Machine-learning estimates, not calculations

Au(001) on YB-ended YB2(11−21) (aluminium diboride structure) by ML-estimated r2SCAN+rVV10 (remark: this method has passed no lab check, and failed one on pairs that react) -> work of separation 2.7 J m-2
cubic barium fluoride (110) grown on cubic strontium sulfide (100) by ML-estimated r2SCAN+rVV10 -> work of separation 0.8 J m-2